A fitted model's guesses for real and hypothetical materials (not simulated directly):

When Al3GaMn (R-3m) is calculated with ML-DFT-r2SCAN, the plasma frequency is 2.9 eV.
We ran ML-r2SCAN+rVV10 on Rb2PbIr2Te6 (C2/m) and found that its predicted band gap is 0.7 eV.
We ran ML-DFT-r2SCAN on Hf33W22B31N14 glass (remark: a learned potential made the glass; the modulus is about 15% above a fully relaxed glass's) and found that its Young's modulus is 230 GPa.
We ran ML-r2SCAN+rVV10 on B3Br4O4Sc (Amm2) and found that its energy of formation is -2.1 eV/atom.
When Ni6SbW (010) (Pmm2) is calculated with ML-RPBE, the adsorption energy of OH by RPBE is -0.1 eV.
We ran ML-DFT-r2SCAN on Cu2Hf2Zn (I4/mmm) and found that its plasma frequency is 4.3 eV.
We ran ML-DFT-r2SCAN on a neutral Tl-site vacancy (VTl) in MoO6Tl2 (I41/a) (thallium-rich environment) and found that its defect formation energy is 5.1 eV.
We ran ML-DFT-r2SCAN on 62.1SiO2·22.1B2O3·15.9Y2O3 glass (remark: a learned potential made the glass) and found that its static dielectric constant is 6.8.
We ran ML-DFT-HSE06 on Cs5CeSe4 (C2/m) and found that its predicted band gap is 2.2 eV.
We ran ML-DFT-r2SCAN on the Cr–Mg antisite pair in Cr2MgS4 (Fd-3m) (charge: 0) and found that its energy to exchange two nearby atoms is 1.9 eV.
When Zn on As's site in Cs2NaAs (Cmcm) is calculated with ML-DFT-HSE06 (remark: further charges may be stable), the transition level above valence band (0/-1) is 1.2 eV.
We ran an ML model of a dielectric-dependent hybrid + spin-orbit coupling on PbSn0.5Ti0.5O3/SrSnO3 on KNbO3(001) (remark: this method failed a lab check) and found that its hole barrier from the first layer into the second is 1.5 eV.
When Ga7In24NiO32 (Cm) is calculated with ML-DFT-r2SCAN, the shear modulus is 35 GPa.
When Cu4Er9Hg12P3Ti3 (Im-3m) is calculated with ML-DFT-r2SCAN, the phonon-limited resistivity at 300 K is 93 μΩ cm.
We ran ML-DFT-HSE06 on Mg on Cu's site in CuAlO2 (R-3m) (remark: further charges may be stable) and found that its transition level above valence band (+1/0) is 2.6 eV.
We ran ML-r2SCAN with HSE06's shift on amorphous Mg38Ge20Se42 (remark: a learned potential made the glass; this method failed a lab check) and found that its predicted Tauc gap is 1.8 eV.
We ran ML-DFT-r2SCAN on IO7SY (P1) and found that its energy of formation is -1.8 eV/atom.
We ran ML-HSE06 + spin-orbit coupling on the Al0.0625Ga0.9375As0.4375Sb0.5625/Zn0.5Mg0.5Se0.8125Te0.1875 heterojunction, (110) orientation, at the in-plane lattice constant of InAs0.6875P0.3125 (remark: this method failed a lab check) and found that its hole barrier from the first layer into the second is 1.5 eV.
We ran ML-DFT-r2SCAN on AlGaNdO6Y (P-1) and found that its energy of formation is -3.3 eV/atom.
We ran ML-r2SCAN on a learned potential's paths on Ge_i diffusion in C4Ge2Hf7Sb2 (C2) (path: the easiest) and found that its migration barrier is 0.5 eV.
When Bi2CoMnO6 (P21/c) is calculated with ML-r2SCAN+U, the mean electron mass is 0.9 m_e.
When Fe2O2Se (110) (C2/c) (from the bulk band edges) is calculated with ML-DFT-HSE06, the ionization energy is 6.3 eV.
We ran ML-DFT-r2SCAN on glassy Fe67Zr11B22 (remark: a learned potential made the glass) and found that its formation energy is 0.0 eV/atom.
We ran ML-r2SCAN and r2SCAN+rVV10 on O3PdSe (P21/m) and found that its static permittivity is 7.
When the (001) surface of Ag2HgSnSe4 (I-42m) is calculated with ML-DFT-r2SCAN, the surface energy is 0.2 J/m2.
When Bi3O8Pr3 (C2/c) is calculated with ML-r2SCAN+U, the shear modulus is 28 GPa.
We ran ML-r2SCAN+rVV10 on Cd(0001) on MoC(10−11) (tungsten carbide structure) (remark: this method failed a lab check) and found that its work of separation is 1.9 J/m².
When Fm-3m KI(110) on Cmc21 BaMgF4(010) is calculated with ML-r2SCAN+rVV10 (remark: this method failed a lab check), the work of separation is 0.4 J/m².
We ran ML-r2SCAN+rVV10 on amorphous C73H21B6 at 2.367 g/cm³ (remark: a learned potential made the glass) and found that its Young's modulus is 320 GPa.
We ran ML-r2SCAN+rVV10 on Ge2Te3 (001) (C2/m) and found that its surface energy is 0.1 J/m2.
When RuSi (P213) is calculated with ML-DFT-r2SCAN, the mean linear thermal expansion at 300 K is 6 ppm/K.
We ran ML-r2SCAN+rVV10 on Zr17Te47Se36 glass (remark: a learned potential made the glass) and found that its formation energy is -0.4 eV/atom.